Estimated by a model fitted to DFT

When the nearest-neighbour pair of C on the S sublattice and Zr on the Zn sublattice in zinc-blende ZnS is calculated with surrogate HSE06 (remark: shallow levels aren't counted), the (0/-1) level measured from the valence band maximum is 3.26 eV.
When a complex of F replacing an O atom and a La atom occupying a Sn site in alpha-SnO is calculated with surrogate HSE06 (remark: shallow levels aren't counted), the position of the +2/0 level above the VBM is 0.13 eV.
We ran surrogate HSE06 on B on the N site next to a Zr atom occupying a B site in h-BN in P63/mmc (remark: shallow levels aren't counted) and found that its location of ε(+3/+1) above the valence band edge is 0.4 eV.
We ran estimated HSE06 on a Cr_i interstitial beside a F atom occupying an O site in monoclinic HfO2 in P21/c (remark: shallow levels aren't counted) and found that its location of ε(+4/+3) above the valence band edge is 1.94 eV.
We ran surrogate HSE06 on the nearest-neighbour pair of the Cu interstitial and P substituting for O in α-quartz SiO2 (remark: shallow levels aren't counted) and found that its transition level above valence band (+4/+3) is 0 eV.
We ran ML-estimated HSE06 on a complex of chlorine replacing a carbon atom and zinc substituting for carbon in 3C-SiC (remark: shallow levels aren't counted) and found that its location of ε(+3/+2) above the valence band edge is 0.07 eV.
When P substituting for N immediately neighbouring Ta on the Ga sublattice in wurtzite GaN is calculated with surrogate HSE06 (remark: shallow levels aren't counted), the +2/+1 level relative to the VBM is 2.39 eV.
When the Ag-on-Si substitution as a nearest neighbour of the Au_Si substitutional defect in diamond cubic Si in Fd-3m is calculated with ML-estimated HSE06 (remark: shallow levels aren't counted), the position of the +1/0 level above the VBM is 0.09 eV.
When the Zr_Zn-Cl_i complex in zinc-blende ZnTe is calculated with ML-predicted HSE06 (remark: shallow levels aren't counted), the transition level for +1/-1 relative to the VBM is 1.56 eV.
We ran ML-predicted HSE06 on a complex of C substituting for O and a Cr atom at an interstitial site in hexagonal La2O3 (remark: shallow levels aren't counted) and found that its transition level for +2/+1 relative to the VBM is 2.9 eV.
When a vacancy of Hf next to interstitial Na in hafnon, HfSiO4 is calculated with ML-HSE06 (remark: shallow levels aren't counted), the -1/-3 charge-state transition energy above the VBM is 1.81 eV.
We ran ML-estimated HSE06 on a complex of the Pt_C substitutional defect and a single Na interstitial at nearest-neighbour separation in diamond (remark: shallow levels aren't counted) and found that its +1/0 level, VBM-referenced is 1.93 eV.